Properties predicted by machine learning for possibly hypothetical materials (not calculations):

rhombohedral thorium molybdenum selenide ThMo₆Se₈ (R3̄, #148), Mn_Th
functional: an ML model of the study of a defect (r2SCAN+rVV10, against HSE06's band edges)
remark: further charges may be stable
defect formation energy E_f (E_F at midgap, most favorable chemical potentials): 0.7 eV

orthorhombic Cd₄S₃Te (Pmm2, #25), Te_S, growth conditions most conducive to defect formation
functional: ML-r2SCAN+rVV10 with HSE06 band edges
remark: further charges may be stable
formation energy with the Fermi level at midgap: 0.0 eV

hexagonal lithium tantalum sulfide LiTaS₂ (P6₃/mmc, #194), Hᵢ
functional: an ML model of the study of a defect (r2SCAN+rVV10, against HSE06's band edges)
remark: further charges may be stable
defect formation energy E_f (E_F at midgap, most favorable chemical potentials): 1.8 eV

Hg6PdHf5Br36 (P321), La on Hg's site
functional: an ML model of the study of a defect (r2SCAN+rVV10, against HSE06's band edges, with one trapped carrier's self-interaction removed)
remark: further charges may be stable
defect formation energy E_f (E_F at midgap, most favorable chemical potentials): 0.8 eV

AgInSiTe4 (I-4), In vacancy, in the growth that favours it most
functional: ML-r2SCAN+rVV10 with HSE06 band edges
remark: further charges may be stable
formation energy with the Fermi level at midgap: 1.2 eV

monoclinic magnesium niobium nitride Mg₂NbN₃ (C2/c, #15), Cr_Mg, growth conditions most conducive to defect formation
functional: ML-r2SCAN with HSE06 band edges
remark: further charges may be stable
formation energy with the Fermi level at midgap: 0.1 eV

orthorhombic gallium aluminum phosphide GaAl₄P₅ (Imm2, #44), Gaᵢ
functional: an ML model of the study of a defect (r2SCAN, against HSE06's band edges)
remark: further charges may be stable
defect formation energy E_f (E_F at midgap, most favorable chemical potentials): 3.0 eV

hexagonal magnesium telluride MgTe (P6₃/mmc, #194), Tl_Mg
functional: an ML model of the study of a defect (r2SCAN+rVV10, against HSE06's band edges)
remark: further charges may be stable
defect formation energy E_f (E_F at midgap, most favorable chemical potentials): 0.7 eV

monoclinic lanthanum tantalum oxide LaTaO₄ (P2₁/c, #14), Zr_Ta
functional: an ML model of the study of a defect (r2SCAN, against HSE06's band edges)
remark: further charges may be stable
defect formation energy E_f (E_F at midgap, most favorable chemical potentials): 0.1 eV

rhombohedral GaO₆SnSrTa (R3, #146), Pm_Ga
functional: an ML model of the study of a defect (r2SCAN, against HSE06's band edges)
remark: further charges may be stable
defect formation energy E_f (E_F at midgap, most favorable chemical potentials): 1.6 eV

tetragonal silver tungsten sulfide Ag₂WS₄ (I4̄2m, #121), Agᵢ, growth conditions most conducive to defect formation
functional: ML-r2SCAN+rVV10 with HSE06 band edges
remark: further charges may be stable
formation energy with the Fermi level at midgap: 0.8 eV

MgSO4·H2O (C2/c), H vacancy, in the growth that favours it most
functional: ML-r2SCAN with HSE06 band edges
remark: further charges may be stable
formation energy with the Fermi level at midgap: -0.1 eV

rhombohedral As₄CdIn₄Se (R3m, #160), Fᵢ
functional: an ML model of the study of a defect (r2SCAN+rVV10, against HSE06's band edges)
remark: further charges may be stable
defect formation energy E_f (E_F at midgap, most favorable chemical potentials): 0.8 eV

cubic GeHf₃O₈ (P4̄3m, #215), Hᵢ
functional: an ML model of the study of a defect (r2SCAN, against HSE06's band edges)
remark: further charges may be stable
defect formation energy E_f (E_F at midgap, most favorable chemical potentials): 1.4 eV

tetragonal Bi₃InLi₈S₁₇Y₆ (P4mm, #99), Sᵢ, growth conditions most conducive to defect formation
functional: ML-r2SCAN+rVV10 with HSE06 band edges
remark: further charges may be stable
formation energy with the Fermi level at midgap: 1.2 eV

monoclinic CrCuP₂Te₆ (C2, #5), C_Cr, growth conditions most conducive to defect formation
functional: ML-r2SCAN with HSE06 band edges
remark: further charges may be stable
formation energy with the Fermi level at midgap: 2.5 eV

monoclinic lutetium tungsten oxide Lu₂WO₆ (P2/c, #13), Ce_Lu, growth conditions most conducive to defect formation
functional: ML-r2SCAN with HSE06 band edges
remark: further charges may be stable
formation energy with the Fermi level at midgap: -0.8 eV

monoclinic lanthanum zirconium oxide La₂Zr₂O₇ (C2/m, #12), Nb_Zr, growth conditions most conducive to defect formation
functional: ML-r2SCAN with HSE06 band edges
remark: further charges may be stable
formation energy with the Fermi level at midgap: -0.4 eV

Cd2TeSe (P-4m2), Sb on Se's site
functional: an ML model of the study of a defect (r2SCAN+rVV10, against HSE06's band edges)
remark: further charges may be stable
defect formation energy E_f (E_F at midgap, most favorable chemical potentials): 0.9 eV

orthorhombic AsBeNSn (I2₁2₁2₁, #24), Si_N, growth conditions most conducive to defect formation
functional: ML-r2SCAN with HSE06 band edges
remark: further charges may be stable
formation energy with the Fermi level at midgap: 5.0 eV

rhombohedral As₆O₂₄SrZr₄ (R3̄, #148), Mg_O, growth conditions most conducive to defect formation
functional: ML-r2SCAN with HSE06 band edges
remark: further charges may be stable
formation energy with the Fermi level at midgap: 3.1 eV

monoclinic C₁₆H₁₂CoN₆S₂ (Pc, #7), V_C, growth conditions most conducive to defect formation
functional: ML-r2SCAN with HSE06 band edges
remark: further charges may be stable
formation energy with the Fermi level at midgap: 1.0 eV

rhombohedral AlSbTeZn (R3m, #160), F_Te, growth conditions most conducive to defect formation
functional: ML-r2SCAN+rVV10 with HSE06 band edges
remark: further charges may be stable
formation energy with the Fermi level at midgap: 2.4 eV

monoclinic BiHO₆Se₂ (Cc, #9), Pb_Bi, growth conditions most conducive to defect formation
functional: ML-r2SCAN+rVV10 with HSE06 band edges
remark: further charges may be stable
formation energy with the Fermi level at midgap: -0.2 eV